Compound & Symmetry & System & Theory & Remark & IP [eV] \\
\hline
(311)-oriented BiO5PbV surface & No. 12 & from the bulk band edges & ML-r2SCAN meta-GGA & - & 6.60 \\
Rb2Sr3In2Te2Se6 & P1 & (010) surface, from the bulk band edges & ML-HSE06 hybrid DFT & - & 4.42 \\
Li3SrGaSe4 & Pnma & (100) surface, from the bulk band edges & ML-r2SCAN meta-GGA & - & 5.29 \\
(100)-oriented B2O5Ti surface & No. 36 & from the bulk band edges & ML-HSE06 hybrid DFT & - & 8.76 \\
La2YbS4 & I-42d & (110) surface, from the bulk band edges & ML-HSE06 hybrid DFT & - & 4.22 \\
(010)-oriented BiLaPdS5 surface & No. 14 & from the bulk band edges & ML-r2SCAN+rVV10 & - & 5.66 \\
Ca2SiO4 & C2/m & (10-1) surface, from the bulk band edges & ML-HSE06 hybrid DFT & - & 6.18 \\
LaCuS2 & R-3m & (01-12) surface, from the bulk band edges & ML-HSE06 hybrid DFT & - & 5.81 \\
(110)-oriented F2NaO2V surface & No. 13 & from the bulk band edges & ML-r2SCAN meta-GGA & - & 8.02 \\
(10-12)-oriented BaCd2Sb2 surface & No. 164 & from the bulk band edges & ML-r2SCAN+rVV10 & - & 3.96 \\
Bi2OSe2 & P4/nmm & (001) surface, from the bulk band edges & ML-r2SCAN+rVV10 & - & 5.44 \\
(100)-oriented Mo4O15Y2 surface & No. 14 & from the bulk band edges & ML-HSE06 hybrid DFT & - & 9.50 \\
(10-10)-oriented Mg4O9Ta2 surface & No. 165 & from the bulk band edges & ML-r2SCAN meta-GGA & - & 6.28 \\
(001)-oriented GeSb2Zn surface & No. 122 & from the bulk band edges & ML-r2SCAN+rVV10 & - & 4.59 \\
LiLuW2O8 & P2/c & (102) surface, from the bulk band edges & ML-HSE06 hybrid DFT & - & 9.03 \\
(001)-oriented La2N2S surface & No. 15 & from the bulk band edges & ML-r2SCAN meta-GGA & - & 3.10 \\
BaNi2(PO4)2 & P-1 & (011) surface, from the bulk band edges & ML-r2SCAN+U & - & 6.25 \\
Ag4CrF7 & P21 & (11-1) surface, from the bulk band edges & ML-r2SCAN meta-GGA & - & 6.17 \\
(2-1-12)-oriented CNdO6Sb surface & No. 149 & from the bulk band edges & ML-r2SCAN meta-GGA & 4f levels left out & 7.53 \\
CuBiSe2 & Pnma & (102) surface, from the bulk band edges & ML-r2SCAN+rVV10 & - & 4.80 \\
UO3 (uranium trioxide) & No. 167 & (01-12) surface, from the bulk band edges & ML-r2SCAN meta-GGA & - & 7.80 \\
(102)-oriented ClLuSe surface & No. 59 & from the bulk band edges & ML-r2SCAN+rVV10 & - & 6.36 \\
(0001)-oriented As4BiNi2O14 surface & No. 160 & from the bulk band edges & ML-r2SCAN+U & - & 6.56 \\
(110)-oriented As3In5S3 surface & No. 8 & from the bulk band edges & ML-HSE06 hybrid DFT & - & 5.73 \\